Estimates, from a fitted model

# ML-estimated bulk modulus B [GPa]
LaPrB2O8, 120
YScGe, 76
Al6Cd4TeO12, 100
Mn0.8455Rh0.0445B2, 190
PdSi2 (P-3m1), 130
KSi4O3N2H4Br, 20
Rb3Cu12S11, 50
SrCaAsO4F, 79
NaBe3H7, 24
Y2Ti2WO10, 150
Fe2VP12, 140
Ti0.84Ta0.16, 110
As0.3P0.7, 29
Na3Sb0.06P0.94, 26
Ho2Zr4N6C, 210
Mg2Co2S7, 67